Estimated by a model fitted to DFT

Within surrogate r2SCAN+rVV10, Fm-3m Fe3Al(100) on Pna21 BiInO3(110) (remark: this method failed a lab check: work of separation) is found to have a separation work of 1.89 J m-2.

tetragonal NbGa3(101) deposited on cubic SrTl(111) was studied in surrogate r2SCAN+rVV10, where its separation work equals 1.99 J m-2.

Within surrogate r2SCAN+rVV10, cubic YPt3(111) deposited on monoclinic TaTe2(20-1) is found to have a separation work of 1.25 J m-2.

Within surrogate r2SCAN+rVV10, rhombohedral GaGeTe(0001) deposited on hexagonal YSF(0001) is found to have a separation work of 0.33 J m-2.